These calculated values have been blurred a little, so none is exact

diamond cubic silicon, oxygen-selenium pair (O$_\text{i}$–Se$_\text{Si}$) | approximate DFT-HSE06 | binding energy (positive if they attract) (Se_Si(+2) + O_i(0) → Se_Si–O_i(+2)): 0.11 eV